Machine-learning estimates, not calculations

With ML-estimated HSE06 hybrid DFT, we obtain for nitrogen hopping between interstitial positions in 4H-carborundum (charge state +1) a migration barrier of 2.65 eV.

With ML-HSE06 hybrid DFT, we obtain for the Li_Al-Ti_Al associate in sapphire (aluminum(III) oxide) a binding energy for Li_Al^{2-} + Ti_Al^{1-} -> (Li_Al–Ti_Al)^{3-} (energy cost of separating the pair) of -0.91 eV.

With ML-estimated HSE06 hybrid DFT, we obtain for the P_O-Y_Hf associate in monoclinic hafnium(IV) oxide (remark: shallow levels aren't counted) a (1+/0) CTL above the VBM of 2.64 eV.